Estimates for ideal, clean interfaces

surrogate r2SCAN+rVV10 gives lutetium monosulfide (100) deposited on Nb2AlC(0001) a work of interfacial separation of 2.59 J/m^2.
surrogate r2SCAN+rVV10 predicts that Bi4Se3(0001) deposited on Zr5Te4(110) has a work of interfacial separation of 0.67 J/m^2.
surrogate r2SCAN+rVV10 gives R-3m RbLuSe2(10-14) on Pnma TlAgTe(101) a work of interfacial separation of 0.47 J/m^2.
surrogate r2SCAN+rVV10 gives I41/a SrWO4(001) on I4/mmm Ba4As2O(001) a work of interfacial separation of 0.69 J/m^2.
surrogate r2SCAN+rVV10 gives Fm-3m Cs2TeCl6(111) on Cmcm CaPtO3(010) a work of interfacial separation of 1.12 J/m^2.
surrogate r2SCAN+rVV10 predicts that ruthenium aluminide (110) deposited on tetragonal molybdenum dioxide (001) has a work of interfacial separation of 2.45 J/m^2.
surrogate r2SCAN+rVV10 gives tantalum diarsenide (10-1) deposited on SrMg(100) a work of interfacial separation of 2.03 J/m^2.
surrogate r2SCAN+rVV10 predicts that dinickel silicide (100) deposited on tetragonal hafnium oxide (001) (remark: this method failed a lab check: work of separation) has a work of interfacial separation of 1.62 J/m^2.
surrogate r2SCAN+rVV10 predicts that HfRu(100) deposited on rhodium(110) has a work of interfacial separation of 5.83 J/m^2.
surrogate r2SCAN+rVV10 predicts that tungsten diselenide (0001) deposited on bismuth telluride (0001) has a work of interfacial separation of 0.27 J/m^2.
surrogate r2SCAN+rVV10 predicts that palladium diarsenide (110) deposited on Co2Al9(001) has a work of interfacial separation of 2.28 J/m^2.
surrogate r2SCAN+rVV10 predicts that MgAu(111) deposited on calcium magnesium nitride (0001) (remark: this method failed a lab check: work of separation) has a work of interfacial separation of 1.18 J/m^2.
surrogate r2SCAN+rVV10 predicts that titanium trialuminide (112) deposited on beryllium(10-10) has a work of interfacial separation of 2.91 J/m^2.
surrogate r2SCAN+rVV10 gives Be(0001) on Mo2N(100) (anti-anatase structure) (remark: this method has passed no lab check, and failed one on pairs that react) a work of separation (WoS) of 3.29 J/m^2.
surrogate r2SCAN+rVV10 predicts that FeCo(110) deposited on cobalt monogermanide (110) has a work of interfacial separation of 3.82 J/m^2.
surrogate r2SCAN+rVV10 gives trichromium silicide (100) deposited on ScPt(110) a work of interfacial separation of 3.32 J/m^2.
surrogate r2SCAN+rVV10 gives YGe3(010) deposited on strontium hafnate (101) (remark: this method failed a lab check: work of separation) a work of interfacial separation of 2.42 J/m^2.
surrogate r2SCAN+rVV10 gives cobalt aluminide (110) deposited on hexagonal niobium nitride (10-11) a work of interfacial separation of 3.69 J/m^2.
surrogate r2SCAN+rVV10 predicts that P3121 GeO2(10-10) on P-3m1 Ba5Ta4O15(0001) has a work of interfacial separation of 0.41 J/m^2.
surrogate r2SCAN+rVV10 gives yttrium orthoaluminate (100) (orthorhombic perovskite structure) with an iridium(111) overlayer (remark: this method failed a lab check: a work of adhesion's change between two substrates) a work of separation (WoS) of 1.45 J/m^2.
surrogate r2SCAN+rVV10 gives tantalum nitride (10-10) (P-6m2) deposited on aluminum diboride (10-12) a work of interfacial separation of 2.97 J/m^2.
surrogate r2SCAN+rVV10 predicts that molybdenum disilicide (110) deposited on Sm2O2Te(101) (remark: this method failed a lab check: work of separation) has a work of interfacial separation of 1.17 J/m^2.
surrogate r2SCAN+rVV10 predicts that nickel monosilicide (001) deposited on zinc diphosphide (001) (remark: this method failed a lab check: work of separation) has a work of interfacial separation of 1.63 J/m^2.
surrogate r2SCAN+rVV10 gives Pm-3m TbMg(110) on Fd-3m LaNi2(100) a work of interfacial separation of 2.25 J/m^2.
surrogate r2SCAN+rVV10 gives magnesium stannide (110) deposited on aluminum phosphide (110) a work of interfacial separation of 0.77 J/m^2.
surrogate r2SCAN+rVV10 predicts that Pnma PtSi(100) on Pm-3n Nb3Ge(100) has a work of interfacial separation of 3.81 J/m^2.
surrogate r2SCAN+rVV10 gives sodium(111) deposited on YPt3(111) a work of interfacial separation of 1.65 J/m^2.
surrogate r2SCAN+rVV10 gives barium fluoride (111) deposited on cubic copper(I) iodide (111)B a work of interfacial separation of 0.24 J/m^2.
surrogate r2SCAN+rVV10 gives P6/mmm TiB2(0001) on P2/c InNbO4(110) (remark: this method failed a lab check: work of separation) a work of interfacial separation of 3.48 J/m^2.
surrogate r2SCAN+rVV10 gives TmAu(100) deposited on Nb3Pt(100) a work of interfacial separation of 3.71 J/m^2.
surrogate r2SCAN+rVV10 gives palladium(111) deposited on zirconium diselenide (0001) (remark: this method failed a lab check: work of separation) a work of interfacial separation of 1.36 J/m^2.
surrogate r2SCAN+rVV10 predicts that PdHg(101) deposited on disilicon dinitride oxide (010) (remark: this method failed a lab check: work of separation) has a work of interfacial separation of 1.26 J/m^2.